- H₄FeC₃FO₂ [P2₁/c]: ML-estimated volume per atom ~ 10.2 Å³

- yttrium oxyiodide: ML-estimated bandgap ~ 5.2 eV

- CdK₂GeO₄: ML-estimated volume per atom ~ 16.4 Å³

- KB6: ML-estimated work function ~ 3.07 eV